According to ML-r2SCAN, trigonal Sr4Cr2NbS9 (P321) has an elastic constant (C44) of 32.6 GPa.
At the ML-r2SCAN level, orthorhombic Sc3Rh4Sn4 (Immm) shows a lowest plasmon of 14.5 eV.
At the ML-r2SCAN level, tetragonal Mg7Zn5IrAu5 (P-4m2) shows a reflectance (650 nm) of 77.9 %.
According to ML-r2SCAN+rVV10, La2Cu6Sb4P (P42/m) has an interband ε2 (1.25 eV) of 18.2.
According to ML-r2SCAN+rVV10, tetragonal RbAgI2 (I4/mcm) has a cohesive energy with spin-orbit coupling of 2.57 eV/atom.
At the ML-r2SCAN+rVV10 level, the neutral Va_O defect in tetragonal NaReO4 (I4_1/a) shows a change of the net moment by a vacancy of 0.002 μB.
According to ML-r2SCAN + SOC, monoclinic Bi2InTe2BrCl4 (C2/c) has a conduction spin splitting coefficient α of 0.0000 eV Å.
According to ML-r2SCAN+rVV10, triclinic Li3Lu3Si6Pb3S23 (P-1) has a distance to the next valence band of 0.012 eV.